Output of a DFT surrogate for possibly hypothetical materials (not simulated directly)

* CsZnAuS$_2$ (Cccm): ML-HSE estimated VBM–CBM gap 2.97 eV
* ordered Cs$_{0.5}$K$_{1.5}$SeO$_3$ (P-3): ML-r²SCAN effective mass of a hole (m*$_h$) 6.1 mₑ
* Li$_4$LuGaSb$_2$S$_8$ (P2$_1$/c): ML-r²SCAN (remark: without LO-TO splitting) highest optical phonon frequency at Γ 403 cm⁻¹
* NiK$_7$Cl$_{12}$ (R-3), (11-20) surface plane, from the bulk band edges: ML-HSE valence band maximum below the vacuum level 6.58 eV
* copper(II) sulfide/InGaP$_2$ (110) Schottky contact: ML-r²SCAN areal energy density of the interface 0.27 J m⁻²
* solid solution of chromium in copper at a temperature of 900 K: ML-r²SCAN grain boundary segregation free energy -0.30 eV
* YCu$_2$/In$_2$AsP (001) Schottky contact: ML-r²SCAN areal energy density of the interface -1.07 J m⁻²
* 32.5Al$_2$O$_3$·35.8ZrO$_2$·31.8HfO$_2$ glass: ML-r²SCAN with HSE06's shift (remark: a learned potential made the glass; this method failed a lab check) estimated Tauc gap energy E$_T$ 5.47 eV
* LiAl$_9$Co$_4$Si$_2$O$_{24}$ (Ama2): ML-r²SCAN+U and HSE06 ion-clamped dielectric constant 3.32
* Sr$_4$As$_2$S (I4/mmm), neutral As monovacancy (V$_{As}$), As-rich regime: ML-r²SCAN+rVV10 E$_f$ 3.80 eV
* ordered BaSn$_{2.5}$Si$_{1.5}$O$_9$ (P-6): ML-r²SCAN (remark: without LO-TO splitting) highest optical phonon frequency at Γ 1026 cm⁻¹
* AgTa$_2$O$_6$ (Pbcn), (130) surface plane: ML-r²SCAN γ$_{surf}$ 0.93 J m⁻²